Estimated by a model fitted to DFT

According to ML-predicted r2SCAN+rVV10, an aluminum arsenide (110) [F-43m]/silver sulfate (011) [Fddd] stack has an interface separation energy of 1.6 J m-2.

According to ML-predicted r2SCAN+rVV10, calcium(111) in contact with ditantalum boride (101) (remark: this method has passed no lab check, and failed one on pairs that react) has a work of interfacial separation per unit area of 2.3 J m-2.

At the ML-predicted r2SCAN+rVV10 level, a tungsten(110) [Pm-3n]/cesium(110) [Im-3m] stack shows an interface separation energy of 1 J m-2.

According to ML-predicted r2SCAN+rVV10, CuPd(110) in contact with pentamolybdenum trisilicide (101) (remark: this method has passed no lab check, and failed one on pairs that react) has a work of interfacial separation per unit area of 3.8 J m-2.

According to ML-predicted r2SCAN+rVV10, a niobium(110) [Im-3m]/titanium hydride (101) [I4/mmm] stack has an interface separation energy of 3.5 J m-2.

At the ML-predicted r2SCAN+rVV10 level, Pm-3m LaSn3(100) on Pnma Ba3GeO(010) (remark: this method failed a lab check: work of separation) shows an interface separation energy of 0.9 J m-2.

At the ML-predicted r2SCAN+rVV10 level, a platinum(110) [Fm-3m]/barium stannate (100) [Pm-3m] stack (remark: this method failed a lab check: work of separation) shows an interface separation energy of 2 J m-2.

At the ML-predicted r2SCAN+rVV10 level, a tungsten(111) [Pm-3n]/tantalum ditelluride (20-1) [C2/m] stack shows an interface separation energy of 2.4 J m-2.

According to ML-predicted r2SCAN+rVV10, a lithium(100) [Im-3m]/Pt2Ge(10-10) [P-62m] stack has an interface separation energy of 2.8 J m-2.

At the ML-predicted r2SCAN+rVV10 level, P63/mmc Na3P(0001) on R-3m RbLaSe2(0001) shows an interface separation energy of 0.6 J m-2.

At the ML-predicted r2SCAN+rVV10 level, a gallium arsenide (100) [F-43m]/iridium triphosphide (100) [Im-3] stack shows an interface separation energy of 1.7 J m-2.

At the ML-predicted r2SCAN+rVV10 level, a germanium dioxide (101) [P42/mnm]/strontium sulfide (100) [Fm-3m] stack shows an interface separation energy of 1 J m-2.

At the ML-predicted r2SCAN+rVV10 level, a divanadium carbide (010) [Pbcn]/MgCu2(110) [Fd-3m] stack shows an interface separation energy of 3.5 J m-2.

At the ML-predicted r2SCAN+rVV10 level, strontium(001) in contact with rock salt-type tantalum nitride (110) (remark: this method has passed no lab check, and failed one on pairs that react) shows a work of interfacial separation per unit area of 2.5 J m-2.

At the ML-predicted r2SCAN+rVV10 level, a LaZn(100) [Pm-3m]/ScPtSb(110) [F-43m] stack (remark: this method failed a lab check: work of separation) shows an interface separation energy of 2.3 J m-2.

At the ML-predicted r2SCAN+rVV10 level, a ZrW2(100) [Fd-3m]/niobium diboride (11-20) [P6/mmm] stack shows an interface separation energy of 5.3 J m-2.

At the ML-predicted r2SCAN+rVV10 level, a germanium(111) [Fd-3m]/rubidium hexachlorostannate (110) [Fm-3m] stack shows an interface separation energy of 0.5 J m-2.

At the ML-predicted r2SCAN+rVV10 level, Ir(001) on MoSi2(001) (molybdenum disilicide structure) (remark: this method has passed no lab check, and failed one on pairs that react) shows a work of interfacial separation per unit area of 5.4 J m-2.

According to ML-predicted r2SCAN+rVV10, a LuPd(100) [Pm-3m]/CsS(011) [Immm] stack (remark: this method failed a lab check: work of separation) has an interface separation energy of 1.9 J m-2.

According to ML-predicted r2SCAN+rVV10, an yttrium monoselenide (100) [Fm-3m]/NbRu(101) [P4/mmm] stack has an interface separation energy of 1.9 J m-2.

At the ML-predicted r2SCAN+rVV10 level, P-62m TaN(10-10) on Pca21 HfO2(110) (remark: this method failed a lab check: work of separation) shows an interface separation energy of 3.6 J m-2.

At the ML-predicted r2SCAN+rVV10 level, a NbAu2(10-10) [P6/mmm]/Zr3O(10-11) [R-3c] stack shows an interface separation energy of 3.9 J m-2.

According to ML-predicted r2SCAN+rVV10, a divanadium carbide (010) [Pbcn]/KNdTe2(10-14) [R-3m] stack (remark: this method failed a lab check: work of separation) has an interface separation energy of 1.8 J m-2.

According to ML-predicted r2SCAN+rVV10, a Cu3Au(100) [Pm-3m]/magnesium aluminate (100) [Fd-3m] stack (remark: this method failed a lab check: work of separation) has an interface separation energy of 1.3 J m-2.

According to ML-predicted r2SCAN+rVV10, a tungsten monoboride (001) [I41/amd]/strontium sulfide (100) [Fm-3m] stack (remark: this method failed a lab check: work of separation) has an interface separation energy of 1.1 J m-2.

According to ML-predicted r2SCAN+rVV10, Cu3Au(111) in contact with dititanium nitride (101) (remark: this method has passed no lab check, and failed one on pairs that react) has a work of interfacial separation per unit area of 2.9 J m-2.

According to ML-predicted r2SCAN+rVV10, a titanium disilicide (111) [Fddd]/tungsten mononitride (10-10) [P-6m2] stack has an interface separation energy of 1.3 J m-2.

According to ML-predicted r2SCAN+rVV10, an InGaO3(0001) [P63/mmc]/cadmium tin phosphide (101) [I-42d] stack has an interface separation energy of 1 J m-2.

At the ML-predicted r2SCAN+rVV10 level, thallium(0001) in contact with potassium chloride (001) (remark: this method failed a lab check: a work of adhesion's change between two substrates) shows a work of interfacial separation per unit area of 0.3 J m-2.

According to ML-predicted r2SCAN+rVV10, Cmcm ScGe2(021) on Pm-3m ErMg(100) has an interface separation energy of 2.8 J m-2.

At the ML-predicted r2SCAN+rVV10 level, I4/mmm CaO2(001) on Fm-3m K2O(111) shows an interface separation energy of 0.4 J m-2.

At the ML-predicted r2SCAN+rVV10 level, Fm-3m ZrC(100) on P2/c MgWO4(010) (remark: this method failed a lab check: work of separation) shows an interface separation energy of 1.4 J m-2.